Predictions of a model fitted to DFT for possibly hypothetical materials (not simulated directly).

When Rb2Li14Sn3O14 (Immm) is calculated with ML-r²SCANh, the static permittivity is 10.0.